Surrogate-model predictions

surrogate HSE06 hybrid DFT run on rutile SnO₂ (space group P4₂/mnm, #136), S_O-S_O complex finished: complex binding energy (positive if bound) for (S_O–S_O)⁰ formed from S_O⁰ + S_O⁰ = 0.29 eV
ML-estimated HSE06 hybrid DFT run on polar orthorhombic HfO₂ (space group Pca2₁, #29), Sc_Hf-S_O complex finished: complex binding energy (positive if bound) for neutral defects = 1.34 eV
surrogate HSE06 hybrid DFT run on h-BN (space group P6₃/mmc, #194), Se_N-Se_N complex finished: complex binding energy (positive if bound) for neutral defects = 1.02 eV
ML-estimated HSE06 hybrid DFT run on rutile TiO₂, Sr_Ti-Ga_O complex finished: complex binding energy (positive if bound) for E_F at midgap = 1.01 eV
ML-HSE06 hybrid DFT run on HfZrO4 (space group Pc), Sr on Hf's site next to a vacancy of Hf, an ordered alloy finished: complex binding energy (positive if bound) for (Sr_Hf–V_Hf)⁶⁻ formed from Sr_Hf²⁻ + V_Hf⁴⁻ = -0.71 eV
ML-HSE06 hybrid DFT run on bixbyite In2O3 (space group Ia-3), W on In's site next to interstitial Co finished: complex binding energy (positive if bound) for (W_In–Coᵢ)³⁺ formed from W_In³⁺ + Coᵢ¹⁺ + e⁻ = -0.74 eV
ML-predicted HSE06 hybrid DFT run on alpha-Al₂O₃ (space group R-3c, #167), Zn_Al-Be_Al complex finished: complex binding energy (positive if bound) for (Be_Al–Zn_Al)²⁻ formed from Be_Al¹⁻ + Zn_Al¹⁻ = -0.41 eV
estimated HSE06 hybrid DFT run on 4H-SiC (space group P6₃mc, #186), F_C-F_C complex finished: complex binding energy (positive if bound) for (F_C–F_C)¹⁻ formed from F_C¹⁻ + F_C⁰ = 2.27 eV
ML-HSE06 hybrid DFT run on zinc-blende Si₀.₅Ge₀.₅, Cuᵢ-As_Si complex, alloy in an ordered configuration finished: complex binding energy (positive if bound) for (As_Si–Cuᵢ)²⁺ formed from As_Si¹⁺ + Cuᵢ¹⁺ = -0.27 eV
ML-HSE06 hybrid DFT run on α-SnO (space group P4/nmm, #129), K_Sn-B_Sn complex finished: complex binding energy (positive if bound) for (B_Sn–K_Sn)⁰ formed from B_Sn¹⁺ + K_Sn¹⁻ = 0.87 eV
surrogate HSE06 hybrid DFT run on α-quartz SiO₂, Liᵢ-Al_Si complex finished: complex binding energy (positive if bound) for E_F at the CBM = -0.27 eV
ML-HSE06 hybrid DFT run on Ge, Geᵢ-Zn_Ge complex finished: complex binding energy (positive if bound) for E_F at midgap = 1.9 eV
ML-predicted HSE06 hybrid DFT run on baddeleyite (ZrO₂), W_Zr-Mg_Zr complex finished: complex binding energy (positive if bound) for neutral defects = 4.79 eV
surrogate HSE06 hybrid DFT run on Si, Cuᵢ-Bi_Si complex finished: complex binding energy (positive if bound) for (Bi_Si–Cuᵢ)⁰ formed from Bi_Si⁰ + Cuᵢ⁰ = 0.31 eV
ML-HSE06 hybrid DFT run on hexagonal La₂O₃, Fᵢ-Ta_La complex finished: complex binding energy (positive if bound) for neutral defects = 3.95 eV
ML-estimated HSE06 hybrid DFT run on β-Si₃N₄ (space group P6₃/m, #176), V_Si-Sc_Si complex finished: complex binding energy (positive if bound) for (Sc_Si–V_Si)¹⁺ formed from Sc_Si¹⁺ + V_Si⁰ = 2.32 eV
ML-predicted HSE06 hybrid DFT run on wurtzite ZnO (space group P63mc), Al on Zn's site next to Ca on Zn's site finished: complex binding energy (positive if bound) for (Al_Zn–Ca_Zn)¹⁺ formed from Al_Zn¹⁺ + Ca_Zn⁰ = 0.07 eV
surrogate HSE06 hybrid DFT run on AlN, Nᵢ-Nb_Al complex finished: complex binding energy (positive if bound) for E_F at the VBM = -1.9 eV
ML-estimated HSE06 hybrid DFT run on 2H-MoS₂, Clᵢ-O_S complex finished: complex binding energy (positive if bound) for (O_S–Clᵢ)¹⁻ formed from O_S⁰ + Clᵢ¹⁻ = 0.6 eV
ML-estimated HSE06 hybrid DFT run on cuprite Cu₂O, Nb_Cu-Cl_O complex finished: complex binding energy (positive if bound) for E_F at the VBM = -1.03 eV
estimated HSE06 hybrid DFT run on wurtzite GaN (space group P63mc), Re on Ga's site next to interstitial Li finished: complex binding energy (positive if bound) for (Re_Ga–Liᵢ)¹⁺ formed from Re_Ga⁰ + Liᵢ¹⁺ = 0.24 eV
estimated HSE06 hybrid DFT run on GaP, Y_Ga-F_P complex finished: complex binding energy (positive if bound) for (F_P–Y_Ga)⁰ formed from F_P⁰ + Y_Ga⁰ = 1.17 eV
surrogate HSE06 hybrid DFT run on cubic diamond (C), Beᵢ-Si_C complex finished: complex binding energy (positive if bound) for neutral defects = 0.08 eV